crystal, space group, theory, bulk modulus [GPa]
CaPt₄Ga₆, I4̄2m, ML-r²SCAN, 127